# Predictions of a model fitted to DFT for possibly hypothetical materials (not first-principles results)

| Compound | Space group | Method | Photon energy hν at the 1 per micron onset of direct absorption [eV] |
|---|---|---|---|
| Ti3MgCs6F19 | P63cm, No. 185 | ML-r2SCAN+U shifted to the HSE06 gap | 2.5 |
| NiSr3Si2O8 | P-3m1, No. 164 | ML-r2SCAN shifted to the HSE06 gap | 5.7 |
| Ta2SnO6 | P31m, No. 157 | ML-r2SCAN shifted to the HSE06 gap | 3.8 |
| Al4Sc2CuO10 | P21/c, No. 14 | ML-r2SCAN shifted to the HSE06 gap | 3.8 |
| PtKRbCl6 | P312, No. 149 | ML-r2SCAN+rVV10 shifted to the HSE06 gap | 3.7 |
| Pb8In7Cd8TlCl48 | C2, No. 5 | ML-r2SCAN+U+rVV10 shifted to the HSE06 gap | 3.4 |
| AlNdBaO4 | P212121, No. 19 | ML-r2SCAN shifted to the HSE06 gap | 6.2 |
| InRb2Ge2AsSe6 | P1, No. 1 | ML-r2SCAN+rVV10 shifted to the HSE06 gap | 2.5 |
| UMgO2Cl4 | C2/m, No. 12 | ML-r2SCAN+rVV10 shifted to the HSE06 gap | 3.6 |
| Ca2Sn2Pb2Se2S5O5 | C2/c | ML-r2SCAN shifted to the HSE06 gap | 2.5 |
| C26H30N8O6S2 | P-1, No. 2 | ML-r2SCAN+rVV10 shifted to the HSE06 gap | 3.2 |
| GaI3 (gallium triiodide) | R-3, No. 148 | ML-r2SCAN+U+rVV10 shifted to the HSE06 gap | 3.0 |
| Ge13H11CdNO7 | P-1, No. 2 | ML-r2SCAN+rVV10 shifted to the HSE06 gap | 3.0 |
| Na2Li2CdCl6 | C2/m | ML-r2SCAN+rVV10 shifted to the HSE06 gap | 5.8 |
| LiTaNb7Ag7O24 | P-1 | ML-r2SCAN shifted to the HSE06 gap | 3.5 |
| MoCr3KCs3Cl4O12 | P-1, No. 2 | ML-r2SCAN shifted to the HSE06 gap | 3.6 |
| AgNb2F11 | Ibam | ML-r2SCAN shifted to the HSE06 gap | 4.0 |
| B12H8ClF3P2O3 | P-1, No. 2 | ML-r2SCAN+rVV10 shifted to the HSE06 gap | 5.0 |
| MoGa7Mg24N25 | P21/m, No. 11 | ML-r2SCAN shifted to the HSE06 gap | 2.2 |
| SrCa2AsCl3 | P2221 | ML-r2SCAN+rVV10 shifted to the HSE06 gap | 2.7 |
| ordered Cs0.5Rb1.5MgGe | Pm, No. 6 | ML-r2SCAN shifted to the HSE06 gap | 0.9 |
| Rb2O | Fm-3m | ML-r2SCAN+rVV10 shifted to the HSE06 gap | 3.3 |
| C14Br6N2O4 | P-1 | ML-r2SCAN+rVV10 shifted to the HSE06 gap | 2.7 |
| GaYB2O6 | Pmmn, No. 59 | ML-r2SCAN shifted to the HSE06 gap | 6.9 |
| NpCrTlF6 | P-31c, No. 163 | ML-r2SCAN shifted to the HSE06 gap | 3.2 |
| K2La2O7Ga2 | P21/c, No. 14 | ML-r2SCAN shifted to the HSE06 gap | 5.3 |
| HfCsO3Cl | P-1, No. 2 | ML-r2SCAN shifted to the HSE06 gap | 5.9 |
| K2MgS2O8 | P21/c, No. 14 | ML-r2SCAN shifted to the HSE06 gap | 8.7 |
| ZrNiMgO4 | P2, No. 3 | ML-r2SCAN+U shifted to the HSE06 gap | 5.1 |
| Na6Li4Ni2PtO10 | P1 | ML-r2SCAN+U shifted to the HSE06 gap | 2.1 |
| CrMn5O6 | P42/mmc, No. 131 | ML-r2SCAN+U shifted to the HSE06 gap | 2.6 |
| Bi2AgMg4As3Se2O13 | P-1, No. 2 | ML-r2SCAN shifted to the HSE06 gap | 3.9 |